Compound & Space group & Theory & Cohesive energy with spin-orbit coupling [eV/atom] \\
\hline
Mn2RhZn & F-43m & ML-r²SCAN & 3.64 \\
Ga₈Fe₄Nd & I4/mmm & ML-r²SCAN & 3.67 \\
Pt₆WNb & Pmm2 & ML-r²SCAN & 6.13 \\
MoNa₂Br₆ & R3̄ & ML-r²SCAN+rVV10 & 2.94 \\